Rough figures, taken from calculations and perturbed at random

| formula | system | theory | result |
|---|---|---|---|
| 4H-SiC | N_C-Si_C complex | approximate HSE06 | binding energy with pair and constituents neutral -0.19 eV |
| wurtzite GaN | complex of Si occupying one Ga site and an empty Ga lattice site at nearest-neighbour separation | approximate HSE06 | pair binding energy at total charge -2 1.64 eV |
| baddeleyite (ZrO2) | complex of Ge at a Zr site and substitutional Sc on the Zr sublattice | approximate HSE06 | binding energy (positive if they attract) (between neutral defects) 0.5 eV |